Co66Nb18Ni10Zr6 glass
functional: ML-r2SCAN
remark: a learned potential made the glass
density ρ: 8.8 g cm⁻³

PbPt/a-Al2O3 interface
functional: ML-r2SCAN
remark: a learned potential made the glass; this method failed a lab check
EWF: 4.2 eV

trigonal Bi4 La9 P2 Zr3 in P-3m1, trigonal
functional: ML-r2SCAN
plasma energy: 1.8 eV

monoclinic Ba3P14 (010)/tetragonal BaSrTi2O6 (100) [perovskite (110)]
functional: ML-r2SCAN+rVV10
remark: this method failed a lab check
separation work: 0.7 J/m2

CaCrRuGa in Pm-3m
functional: ML-r2SCAN
rigidity modulus: 41 GPa

monoclinic Mo3 O10 Sn2 Te1 in C2, monoclinic
functional: ML-r2SCAN
bulk modulus B0: 35 GPa

triclinic Cr19 Se30 in P-1, triclinic
functional: ML-r2SCAN
predicted electronic band gap: 0.0 eV

Hf5Zr2CS6 in P-42m, (210) surface
functional: ML-r2SCAN+rVV10
work function φ: 3.5 eV

junction between Sr0.5Pb0.5Sn0.75Ti0.25O3 and NaTaO3 (substrate: BaHf0.25Ti0.75O3(001))
functional: an ML model of a dielectric-dependent hybrid with spin–orbit coupling
remark: this method failed a lab check
band offset CBM(NaTaO3) − CBM(Sr0.5Pb0.5Sn0.75Ti0.25O3): -0.6 eV

SrTa2Sb2O9 in Fmm2, (110) surface
functional: ML-r2SCAN
ionization potential: 6.4 eV

triclinic Li1 P1 Rb2 S4 in P-1, triclinic, Rb–Li antisite pair, charge: 0
functional: ML-r2SCAN+rVV10
close anti-site pair energy: 1.8 eV

Zr3Au/AlP (001) Schottky contact
functional: ML-r2SCAN
γ_int: 0.0 J/m2

tetragonal CuAu (001)/tetragonal WO3 (001)
functional: ML-r2SCAN+rVV10
remark: this method failed a lab check
separation work: 1.3 J/m2

amorphous C57Zr43 at 2.236 g/cm³
functional: ML-r2SCAN+rVV10
remark: a learned potential made the glass
ΔEf: -0.3 eV per atom

tetragonal LaNbO4, niobium-site cobalt
functional: ML-r2SCAN with HSE06 band edges
remark: further charges may be stable
(0/−) thermodynamic transition level above the valence band edge: 1.9 eV

KCl (110) (rock salt structure) with an Al (001) overlayer
functional: ML-r2SCAN+rVV10
remark: this method failed a lab check
ideal work of separation (W_sep): 0.3 J/m2

trigonal Mn1 Na2 O8 P2 in P-3, trigonal
functional: ML-r2SCAN+U
electron band mass: 19 m₀

GaAs0.6875Sb0.3125/AlP on Ge(110)
functional: ML-HSE06 with spin–orbit coupling
remark: this method failed a lab check
band offset VBM(GaAs0.6875Sb0.3125) − VBM(AlP): 1.5 eV

Al2Ga2Ge3Te6As6 in P-1, temperature: 300
functional: ML-r2SCAN+rVV10
κL (avg., isotopically pure, 300 K, r2SCAN-BTE): 4 W m⁻¹ K⁻¹

Pnma MgB4(100) on Pnma YCuS2(100), fit 2
functional: ML-r2SCAN+rVV10 with HSE06 band edges
band offset VBM(MgB4) − VBM(YCuS2): 2.2 eV

rhombohedral Co1 Ga1 O3 in R32, rhombohedral
functional: ML-r2SCAN
κL (avg., isotopically pure, 300 K, r2SCAN-BTE): 24 W m⁻¹ K⁻¹

monoclinic Ca2 Ge1 Zn2 in C2/m, monoclinic
functional: ML-r2SCAN
predicted electronic band gap: 0.0 eV

trigonal Ca2 S3 Sr1 in P-3m1, trigonal, strontium interstitial
functional: ML-r2SCAN+rVV10 with HSE06 band edges
remark: further charges may be stable
(+/0) thermodynamic transition level above the valence band edge: 3.3 eV

orthorhombic Ba1 O6 Rb1 Ta1 Ti1 in Cmc21, orthorhombic
functional: ML-r2SCAN
hole effective mass: 2.8 m₀